# Approximate values from a learned model (not simulated directly)

Task: estimate the ML-DD-RSH-CAM result for a V<sub>Sb</sub> center in Sr<sub>4</sub>Sb<sub>2</sub>O (I4/mmm) (remark: further charges may be stable).
Answer: transition level ε(+/0) measured from the VBM 1.81 eV

Task: estimate the ML-r2SCAN with HSE06 band edges result for a S<sub>i</sub> center in InNaSeS (P3m1) (remark: further charges may be stable).
Answer: transition level ε(+/0) measured from the VBM 0.59 eV

Task: estimate the ML-DD-RSH-CAM result for a H<sub>i</sub> center in C<sub>4</sub>S<sub>3</sub>Cl<sub>4</sub> (P-1) (remark: further charges may be stable).
Answer: transition level ε(+/0) measured from the VBM 1.41 eV

Q: What does ML-DD-RSH-CAM give for a V<sub>S</sub> center in HgNaPS<sub>4</sub> (Pna2<sub>1</sub>) (remark: further charges may be stable)?
A: The transition level ε(+/0) measured from the VBM is 1.39 eV.